Neural-network predictions (not simulated directly)

compound & method & remark & result \\
\hline
ZnTe/In0.875Ga0.125As0.875Sb0.125 on GaSb(001) & ML-HSE06 + spin-orbit coupling & this method failed a lab check & ΔE$_c$ (In$_{0.875}$Ga$_{0.125}$As$_{0.875}$Sb$_{0.125}$ relative to ZnTe) -1.5 eV \\
In$_{0.5625}$Al$_{0.125}$Ga$_{0.3125}$As/In$_{0.25}$Al$_{0.75}$As$_{0.75}$Sb$_{0.25}$ heterojunction on a (001) InP substrate & ML-HSE06 + spin-orbit coupling & this method failed a lab check & ΔE$_c$ (In$_{0.25}$Al$_{0.75}$As$_{0.75}$Sb$_{0.25}$ relative to In$_{0.5625}$Al$_{0.125}$Ga$_{0.3125}$As) 0.8 eV \\
Zn0.3125Cd0.6875Se/GaAs0.6875Sb0.3125 on GaP(001) & ML-HSE06 + spin-orbit coupling & this method failed a lab check & ΔE$_c$ (GaAs$_{0.6875}$Sb$_{0.3125}$ relative to Zn$_{0.3125}$Cd$_{0.6875}$Se) 0.5 eV \\
AlSb/In$_{0.0625}$Al$_{0.9375}$As heterojunction on a (001) InP substrate & ML-HSE06 + spin-orbit coupling & this method failed a lab check & ΔE$_c$ (In$_{0.0625}$Al$_{0.9375}$As relative to AlSb) -0.2 eV \\
In$_{0.375}$Al$_{0.625}$N/AlN heterojunction on a (0001) AlN substrate & ML-HSE06 + spin-orbit coupling & this method failed a lab check & ΔE$_c$ (AlN relative to In$_{0.375}$Al$_{0.625}$N) 1.7 eV \\
GaAs/AlAs$_{0.1875}$P$_{0.8125}$ heterojunction on a (110) GaAs substrate & ML-HSE06 + spin-orbit coupling & this method failed a lab check & ΔE$_c$ (AlAs$_{0.1875}$P$_{0.8125}$ relative to GaAs) -0.2 eV \\
Ge/Si$_{0.78125}$Ge$_{0.21875}$ heterojunction on a (001) Si$_{0.09375}$Ge$_{0.90625}$ substrate & ML-HSE06 + spin-orbit coupling & this method failed a lab check & ΔE$_c$ (Si$_{0.78125}$Ge$_{0.21875}$ relative to Ge) -0.6 eV \\
InAs$_{0.4375}$P$_{0.5625}$/In$_{0.875}$Ga$_{0.125}$As$_{0.875}$P$_{0.125}$ heterojunction on a (110) GaSb substrate & ML-HSE06 + spin-orbit coupling & this method failed a lab check & ΔE$_c$ (In$_{0.875}$Ga$_{0.125}$As$_{0.875}$P$_{0.125}$ relative to InAs$_{0.4375}$P$_{0.5625}$) -0.2 eV \\
In$_{0.1875}$Ga$_{0.8125}$N/In$_{0.0625}$Al$_{0.1875}$Ga$_{0.75}$N heterojunction on a (0001) GaN substrate & ML-HSE06 + spin-orbit coupling & this method failed a lab check & ΔE$_c$ (In$_{0.0625}$Al$_{0.1875}$Ga$_{0.75}$N relative to In$_{0.1875}$Ga$_{0.8125}$N) 0.6 eV \\
InAs$_{0.875}$P$_{0.125}$/Si$_{0.75}$Ge$_{0.25}$ heterojunction on a (110) Ge substrate & ML-HSE06 + spin-orbit coupling & this method failed a lab check & ΔE$_c$ (Si$_{0.75}$Ge$_{0.25}$ relative to InAs$_{0.875}$P$_{0.125}$) 0.3 eV \\
Al$_{0.625}$Ga$_{0.375}$As$_{0.0625}$Sb$_{0.9375}$/Cd$_{0.375}$Mg$_{0.625}$S heterojunction on a (001) GaSb substrate & ML-HSE06 + spin-orbit coupling & this method failed a lab check & ΔE$_c$ (Cd$_{0.375}$Mg$_{0.625}$S relative to Al$_{0.625}$Ga$_{0.375}$As$_{0.0625}$Sb$_{0.9375}$) -0.6 eV \\
GaSb/In$_{0.6875}$Ga$_{0.3125}$As heterojunction on a (110) GaSb substrate & ML-HSE06 + spin-orbit coupling & this method failed a lab check & ΔE$_c$ (In$_{0.6875}$Ga$_{0.3125}$As relative to GaSb) -1.0 eV \\
Cd0.875Mg0.125Se0.25Te0.75/In0.8125Al0.1875Sb on InAs(001) & ML-HSE06 + spin-orbit coupling & this method failed a lab check & ΔE$_c$ (In$_{0.8125}$Al$_{0.1875}$Sb relative to Cd$_{0.875}$Mg$_{0.125}$Se$_{0.25}$Te$_{0.75}$) 0.2 eV \\
In0.0625Ga0.9375As0.25Sb0.75/AlSb on In0.375Al0.625As(001) & ML-HSE06 + spin-orbit coupling & this method failed a lab check & ΔE$_c$ (AlSb relative to In$_{0.0625}$Ga$_{0.9375}$As$_{0.25}$Sb$_{0.75}$) 0.1 eV \\
In$_{0.625}$Al$_{0.1875}$Ga$_{0.1875}$As/In$_{0.375}$Ga$_{0.625}$As heterojunction on a (001) GaAs substrate & ML-HSE06 + spin-orbit coupling & this method failed a lab check & ΔE$_c$ (In$_{0.375}$Ga$_{0.625}$As relative to In$_{0.625}$Al$_{0.1875}$Ga$_{0.1875}$As) -0.1 eV \\
AlAs/InAs$_{0.3125}$P$_{0.6875}$ heterojunction on a (001) GaAs substrate & ML-HSE06 + spin-orbit coupling & this method failed a lab check & ΔE$_c$ (InAs$_{0.3125}$P$_{0.6875}$ relative to AlAs) -0.4 eV \\